Estimated by a model fitted to DFT

| compound | functional | remark | work of interfacial separation [J m⁻²] |
|---|---|---|---|
| CsCl-type TlCl(110) deposited on perovskite KMgH$_{3}$(110) | ML-r2SCAN+rVV10 | - | 0.7 |
| palmierite-type Sr$_{3}$V$_{2}$O$_{8}$(0001) deposited on trigonal SnS$_{2}$(0001) | ML-r2SCAN+rVV10 | - | 0.3 |
| orthorhombic Mo$_{2}$C(101) deposited on orthorhombic CaBr$_{2}$(100) | ML-r2SCAN+rVV10 | this method failed a lab check: work of separation | 0.8 |
| hexagonal MoN(11$\bar{2}$0) deposited on fcc Al(110) | ML-r2SCAN+rVV10 | - | 3.28 |